Values estimated by a neural network for possibly hypothetical materials (not first-principles results):

[ML-r2SCAN meta-GGA] amorphous Ti-Mg-Y-O (cation ratio Ti:Mg:Y = 51:37:12) (remark: a learned potential made the glass): static relative permittivity = 21